Approximate values: calculated results with some random noise added.

In the case of the interface of InxAl1−xN (x = 0.125) with AlN (substrate: In0.125Al0.875N(0001)), the ΔE_c (AlN relative to In0.125Al0.875N) from approximate HSE06+SOC is 0.7 eV.
The approximate HSE06+SOC value of the ΔE_c (GaP0.5625Sb0.4375 relative to Ge) for Ge/GaP0.5625Sb0.4375 on Ge(110) (remark: this method failed a lab check: barrier for electrons) is 0.1 eV.
For the interface of InAs with InAs0.3125P0.4375Sb0.25 (substrate: InAs(001)), the approximate HSE06+SOC ΔE_c (InAs0.3125P0.4375Sb0.25 relative to InAs) is 0.47 eV.
Next is the interface of ZnxCd1−xSe (x = 0.25) with Zn0.625Cd0.375Se0.6875Te0.3125 (substrate: Hg0.1875Mg0.8125Se(001)), where approximate HSE06+SOC puts the ΔE_c (Zn0.625Cd0.375Se0.6875Te0.3125 relative to Zn0.25Cd0.75Se) at about 0.48 eV.
In approximate HSE06+SOC, the ΔE_c (InP0.6875Sb0.3125 relative to In0.75Ga0.25As0.75Sb0.25) associated with In0.75Ga0.25As0.75Sb0.25/InP0.6875Sb0.3125 on GaSb(001) is about 0.22 eV.
The ΔE_c (Al0.125Ga0.875As0.1875Sb0.8125 relative to CdS0.8125Te0.1875) that approximate HSE06+SOC assigns to the interface of CdS1−xTex (x = 0.1875) with Al0.125Ga0.875As0.1875Sb0.8125 (substrate: In0.75Ga0.25As(110)) (remark: this method failed a lab check: barrier for electrons) is about 0.52 eV.
